According to ML-r2SCAN+rVV10, B10H7Cu3I2N2O in C2/m, #12 has an elastic shear modulus of 8.6 GPa.
According to ML-r2SCAN meta-GGA, BeSO3 in P21/c, #14 has a CBM effective mass of 2.41 m0.